Learned estimates of DFT results for known or invented materials:

Calculations on GaO2 in Pnma with ML-DFT-r2SCAN yield an E<sub>f</sub> of -1.49 eV per atom.
Calculations on Cl<sub>4</sub>Zr<sub>5</sub>C<sub>8</sub> in #164 with ML-DFT-r2SCAN yield an E<sub>f</sub> of -1.04 eV per atom.
Calculations on C<sub>15</sub>H<sub>11</sub>ClO in #2 with ML-r2SCAN+rVV10 yield an E<sub>f</sub> of -0.06 eV per atom.
With ML-DFT-r2SCAN, we obtain for Zn<sub>2</sub>AgLa in #63 an E<sub>f</sub> of -0.32 eV per atom.
Calculations on Pd<sub>4</sub>Zn<sub>2</sub>Zr<sub>5</sub>Hf in #71 with ML-DFT-r2SCAN yield an E<sub>f</sub> of -0.50 eV per atom.
Calculations on Na<sub>6</sub>Ge<sub>2</sub>P<sub>2</sub>Se<sub>11</sub> in #15 with ML-r2SCAN+rVV10 yield an E<sub>f</sub> of -0.77 eV per atom.
Calculations on Pt<sub>2</sub>Pd<sub>6</sub>MoS<sub>3</sub>O<sub>28</sub> in #160 with ML-r2SCAN+rVV10 yield an E<sub>f</sub> of -0.83 eV per atom.
Calculations on FrYHgSe3 in Cmcm with ML-r2SCAN+rVV10 yield an E<sub>f</sub> of -1.45 eV per atom.
With ML-DFT-r2SCAN, we obtain for Ag<sub>2</sub>Mg in #62 an E<sub>f</sub> of -0.15 eV per atom.
Calculations on HfC<sub>2</sub>N<sub>4</sub> in #91 with ML-DFT-r2SCAN yield an E<sub>f</sub> of -0.53 eV per atom.
With ML-r2SCAN+rVV10, we obtain for GaLiBr<sub>4</sub> in #14 an E<sub>f</sub> of -1.23 eV per atom.
With ML-DFT-r2SCAN, we obtain for MnRu<sub>5</sub>Zr<sub>4</sub> in #123 an E<sub>f</sub> of -0.58 eV per atom.